Predictions of a model fitted to DFT for materials that may not exist (not first-principles results):

Compound & Space group & System & Theory & Remark & Result \\
\hline
tetragonal RbYH4 & I4_1/a, No. 88 & - & ML-r2SCAN meta-GGA & without LO-TO splitting & highest zone-center phonon frequency 1315 cm⁻¹ \\
cubic Nb2WNi & Fm-3m, No. 225 & - & ML-DFT (PBEsol) & - & estimated band gap 0.00 eV \\
orthorhombic SrIn2O4 (strontium indate) & Pmn2_1, No. 31 & - & ML-HSE06 hybrid DFT & - & estimated band gap 3.14 eV \\
Cs2Np2SnSe6 & C2/m & - & ML-r2SCAN meta-GGA & - & formation energy -1.44 eV per atom \\
BaZrO3/SrZr0.75Hf0.25O3 on NdScO3(001) & - & - & an ML model of a dielectric-dependent hybrid + SOC & this method failed a lab check & hole barrier from the first layer into the second 0.11 eV \\
tetragonal BaTiO3(100)/InN(11-20) interface & - & - & ML-r²SCAN+rVV10 & this method failed a lab check & work of separation 2.10 J/m² \\
cubic BiF (bismuth monofluoride) & Pm-3m, No. 221 & (211) facet & ML-r2SCAN meta-GGA & - & adsorption energy of NH3 by r2SCAN -0.76 eV \\
Lu(SeO3)F & P21/m & Hf on Lu's site & ML-r²SCAN with HSE06 band edges & further charges may be stable & transition level above valence band (0/-1) 3.88 eV \\
KNbO3–Sr0.5Pb0.5Sn0.5Ge0.5O3 heterointerface, pseudomorphic on LaGa0.25Sc0.75O3(001) & - & - & an ML model of a dielectric-dependent hybrid + SOC & this method failed a lab check & hole barrier from the first layer into the second -0.45 eV \\
tetragonal Sr2ScNi3B3 & P4mm, No. 99 & - & ML-r2SCAN meta-GGA & - & estimated band gap 0.00 eV \\
tetragonal DyTh3Pd12 & P4/mmm, No. 123 & (101) facet & ML-r2SCAN meta-GGA & - & work function 3.96 eV \\
hexagonal Ba3SrO4 & P6_322, No. 182 & - & ML-r²SCANh & without LO-TO splitting & highest zone-center phonon frequency 412 cm⁻¹ \\
monoclinic K2CuSi4O10 & P2_1/m, No. 11 & Si antisite on the K site (Si_K), defect formation energy minimized over growth conditions & ML-r²SCAN with HSE06 band edges & further charges may be stable & formation energy with Fermi level in mid gap 4.23 eV \\
monoclinic O12H28B10Si2 & C2/m, No. 12 & - & ML-r²SCAN+rVV10 & - & mean electron effective mass 1.93 electron masses \\
LaS/diamond(110) Schottky junction & - & - & ML-r²SCAN with HSE06 band edges & this method failed a lab check & electron barrier 3.93 eV \\
CaCd(OH)2Cl2 & P3m1 & - & ML-r²SCAN+rVV10 & - & formation energy -1.84 eV per atom \\
K2Al2TeSe3 & C2 & Se vacancy & ML-r²SCAN+rVV10 with HSE06 band edges & further charges may be stable & transition level above valence band (0/-1) 2.98 eV \\
orthorhombic ZnGa2GeP4 & Pmn2_1, No. 31 & - & ML-r2SCAN meta-GGA & - & bulk modulus 86 GPa \\
PbTiO3/KNbO3 on SrGeO3(001) & - & - & an ML model of a dielectric-dependent hybrid + SOC & this method failed a lab check & hole barrier from the first layer into the second 1.31 eV \\
rhombohedral HgPtF6 & R-3, No. 148 & (10-11) facet, from the bulk band edges & ML-HSE06 hybrid DFT & - & ionization potential 9.35 eV \\
monoclinic Ba7Np2Nb3N3O16 & P2_1/m, No. 11 & paired Ba-on-Nb and Nb-on-Ba antisites, charge: 0 & ML-r²SCAN+U & - & energy to exchange two nearby atoms 4.34 eV \\
GaAs0.375P0.625–Zn0.125Mg0.875S heterointerface, pseudomorphic on Hg0.5Zn0.5S(001) & - & - & ML-HSE06 + SOC & this method failed a lab check & hole barrier from the first layer into the second 2.18 eV \\
Pt16Rh47Zn & Cm & - & ML-r2SCAN meta-GGA & - & shear modulus 140 GPa \\
monoclinic Na6Sn5S11 & C2/m, No. 12 & - & ML-r²SCAN+rVV10 & - & hole mass 1.54 m_e \\